Crystal, Space group, Method, Remark, Result
bilayer FeC2N2S2, -, ML-r2SCAN+rVV10, this method failed a lab check, work of adhesion (Wad) 0.217 J m⁻²
Mn8Al2In3Ga6Ge, P63/mmc, ML-DFT (r2SCAN), -, electron-phonon resistivity at 300 K 70 μΩ·cm